Machine-learning estimates, not calculations

diamond-cubic Ge (#227), Mn_i migration, +1 charge state by ML-r²SCAN → migration barrier 0.34 eV
cassiterite (SnO2), defect pair of Cr at an interstitial site and Sn-site Li by ML-predicted HSE → association energy (positive = bound) for (Li_Sn–Cr_i)^× from Li_Sn′′ + Cr_i^•• 4.64 eV
InGaZnO4 (P2/m), Mg on In's site next to interstitial Co, an ordered alloy by surrogate HSE → association energy (positive = bound) for (Mg_In–Co_i)^× from Mg_In′ + Co_i^• 0.59 eV
zincite (ZnO), defect pair of F at an interstitial site and C at an interstitial site by ML-HSE → association energy (positive = bound) for Fermi level in the middle of the gap 1.83 eV
Te1 Zn1 (#216), defect pair of F at an interstitial site and Zn-site Re by surrogate HSE (remark: shallow levels aren't counted) → charge-state transition level (−/0) referenced to the VBM 1.52 eV
beta-Ga2O3 (C2/m), Nb on Ga's site next to Y on Ga's site by ML-HSE (remark: shallow levels aren't counted) → charge-state transition level (+/2+) referenced to the VBM 2.83 eV
4H-SiC (P63mc), H on C's site next to vanadium (V, which isn't a vacancy) on Si's site by ML-HSE → association energy (positive = bound) for (H_C–vanadium_Si)^× from H_C^× + vanadium_Si^× 1.84 eV
theta-Al2O3 (#12), defect pair of Al-site Ti and Al-site Sn by ML-estimated HSE → association energy (positive = bound) for (Sn_Al–Ti_Al)′ from Sn_Al′ + Ti_Al^× 0.38 eV
zinc-blende SiGe (F-43m), As on Si's site next to O on Ge's site, an ordered alloy by ML-predicted HSE → association energy (positive = bound) for (As_Si–O_Ge)^• from As_Si^• + O_Ge^× 1.13 eV
rutile GeO2, defect pair of Ge-site Si and Ge-site Nb by ML-HSE → association energy (positive = bound) for neutral defects 0.11 eV
zinc blende GaSb (#216), defect pair of Ga-site W and Ga-site Sn by surrogate HSE → association energy (positive = bound) for (Sn_Ga–W_Ga)^× from Sn_Ga^• + W_Ga′ 0.24 eV
bixbyite In2O3, defect pair of O-site F and In-site Ca by surrogate HSE (remark: shallow levels aren't counted) → charge-state transition level (0/+) referenced to the VBM 0.33 eV
ferroelectric orthorhombic HfO2, defect pair of Hf-site Si and O-site S by ML-HSE (remark: shallow levels aren't counted) → charge-state transition level (2−/0) referenced to the VBM 5.4 eV
tetragonal ZrO2 (#137), Zn_i migration, neutral by surrogate r²SCAN → migration barrier 1.24 eV
diamond cubic Si (Fd-3m), As on Si's site next to interstitial Co by surrogate HSE → association energy (positive = bound) for (As_Si–Co_i)^× from As_Si^• + Co_i^× + e⁻ 0.22 eV
low quartz (SiO2), defect pair of a native O interstitial and Cu at an interstitial site by ML-predicted HSE → association energy (positive = bound) for (Cu_i–O_i)′′′ from Cu_i′ + O_i′′ -0.59 eV
B1 N1 (#216), defect pair of B-site Nb and B-site K by ML-HSE → association energy (positive = bound) for Fermi level at the conduction band minimum 0.46 eV
ordered ferroelectric Hf0.5Zr0.5O2 (#7), Mn_i migration, +3 charge state by surrogate HSE → migration barrier 2.27 eV
beta-Si3N4 (P63/m), Se on N's site next to interstitial H by ML-predicted HSE (remark: shallow levels aren't counted) → charge-state transition level (2−/0) referenced to the VBM 5.36 eV
MgO (Fm-3m), Sc on Mg's site next to Zn on Mg's site by ML-predicted HSE → association energy (positive = bound) for neutral defects 0.47 eV
wurtzite GaN (#186), defect pair of N-site Si and Ga-site Mn by ML-estimated HSE → association energy (positive = bound) for (Mn_Ga–Si_N)^• from Mn_Ga^× + Si_N^• 1.47 eV
zinc blende ZnS, defect pair of Zn-site Re and Zn-site Mg by ML-estimated HSE → association energy (positive = bound) for neutral defects 0.11 eV
BAs (F-43m), Zr migration by the vacancy mechanism, zinc-blende, on B's site, paired with a vacancy of B, charge -1 by ML-predicted r²SCAN → migration barrier 3.78 eV
wurtzite AlN (P63mc), Ti on Al's site next to interstitial Cr by ML-HSE → association energy (positive = bound) for Fermi level at the valence band maximum -1.62 eV
zinc-blende GaAs (F-43m), Be on Ga's site next to F on As's site by ML-estimated HSE (remark: shallow levels aren't counted) → charge-state transition level (−/+) referenced to the VBM 0.99 eV